Output of a DFT surrogate

When amorphous SiO2/HfO2 with a mixed-oxide dipole layer (50% Al, 50% Ti) is calculated with ML-r2SCAN meta-GGA (remark: a learned potential made the glass; this method failed a lab check; the HfO2 is largely crystalline), the ΔVt is 0.081 V.

When Y3P2O7Br [P42/mnm] is calculated with ML-r2SCAN meta-GGA, the hole effective mass is 1.58 m_e.